R-3 MgPSe3(0001) on R-3m Bi2Te3(0001)
functional: ML-r2SCAN+rVV10 with HSE06 band edges
valence offset (film less substrate): -1.3 eV

tetragonal GaZn<sub>2</sub>AgO<sub>4</sub> [I-42m], Co incorporated on the Zn sublattice
functional: ML-r2SCAN with HSE06 band edges
remark: further charges may be stable
transition level above valence band (0/-1): 2.4 eV

orthorhombic O [P2<sub>1</sub>2<sub>1</sub>2<sub>1</sub>]
functional: ML-hybrid DFT (HSE06)
predicted band gap: 4.6 eV

monoclinic SnK<sub>2</sub>S<sub>3</sub> [Cc], diffusion of interstitial K, ion charge: 1, path: the easiest
functional: ML-HSE06 on a learned potential's paths
migration barrier: 0.2 eV

La0.5Y0.5Al0.75Sc0.25O3/K0.5Na0.5TaO3 on SrTiO3(001)
functional: an ML model of a dielectric-dependent hybrid+SOC
remark: this method failed a lab check
hole barrier from the first layer into the second: 0.0 eV

monoclinic Zn<sub>2</sub>MnTeS<sub>2</sub> [P2/m], temperature: 300
functional: ML-DFT (r2SCAN)
mean lattice thermal conductivity with one isotope of each element at 300 K by the Boltzmann equation in r2SCAN: 7 W/(m K)

bilayer FeLaSe<sub>4</sub>
functional: ML-r2SCAN+rVV10
remark: this method failed a lab check
work of separation: 0.38 J/m²

monoclinic TiNa<sub>2</sub>GeO<sub>5</sub> [C2/m], temperature: 300 K
functional: ML-DFT (r2SCAN)
isotopically pure lattice thermal conductivity: 3.0 W/(m K)

amorphous As68Sc32 oxynitride with 29% N
functional: ML-DFT (r2SCAN)
remark: a learned potential made the glass
formation energy: -1.9 eV/atom

B<sub>0.76</sub>Hf<sub>0.24</sub>O<sub>1.62</sub> glass
functional: ML-DFT (r2SCAN)
remark: a learned potential made the glass
static dielectric constant: 6.5

ZrMo<sub>2</sub> contact to ZnO(000-1)
functional: ML-r2SCAN with HSE06 band edges
remark: this method failed a lab check
electron barrier: 0.1 eV

AlAs<sub>1−x</sub>P<sub>x</sub> (x = 0.6875)/Al<sub>x</sub>Ga<sub>1−x</sub>As (x = 0.8125) heterojunction, (001) orientation, at the in-plane lattice constant of In<sub>0.25</sub>Ga<sub>0.75</sub>As
functional: ML-HSE06+SOC
remark: this method failed a lab check
electron barrier from the first layer into the second: 0.4 eV

K<sub>0.48</sub>Mg<sub>0.47</sub>Si<sub>0.05</sub>O<sub>0.81</sub> glass
functional: ML-r2SCAN+rVV10
remark: a learned potential made the glass
formation energy: -2.4 eV/atom

Mg2Cd3Ni3O8 [P21]
functional: ML-DFT (r2SCAN)
static dielectric constant: 13

orthorhombic AlLuO<sub>3</sub> [Cmcm]
functional: ML-hybrid DFT (HSE06)
electronic permittivity: 3.3

amorphous Ta39B31Ni11Zr19
functional: ML-DFT (r2SCAN)
remark: a learned potential made the glass
formation energy: -0.3 eV/atom